However they are worded, all statements below give machine-learned estimates of the named method's results, not calculations or measurements. Some random noise has been added.

In this work, the relaxed interfacial work of separation for the Re(0001)/AlN(11-20) (wurtzite structure) boundary decorated with C impurities at 5.0e14 cm⁻² (remark: this method failed its lab check) at the ML-r2SCAN+rVV10 level is about 2.5 J/m2.
The pair stabilization energy (energy saved by combining two neutral defects into a neutral complex) for a pair of adjacent defects in rhombohedral LaAlO3 comprising the Pt_i defect and the Cu_i defect, according to ML-HSE06, is 0.9 eV.
Checked the ML-HSE06 neutral complex binding energy for a pair of adjacent defects in germanium comprising substitutional Au on the Ge site and one Zr atom in place of a host Ge atom and got 1.1 eV.
The ML-r2SCAN+rVV10 prediction for the relaxed film-substrate work of separation of Ag(001) deposited over a sheet density of 1.1e15 Cl atoms per cm² on V-ended SrVO3(001) (cubic perovskite structure) (remark: this method has passed no lab check, and failed one on pairs that react) is 1.43 J/m².
Within ML-HSE06, the overall binding energy for a monovacancy with one Ga and one Sb substituted in its first shell in Si (remark: all defects neutral) comes to about 2.8 eV.
Property: neutral-pair binding energy (positive when the pair is more stable than its separate neutral parts); system: a defect pair in GaSb (F-43m) with an extra Ni atom between lattice sites next to the Na_i defect; ML-HSE06 value: 1.0 eV.
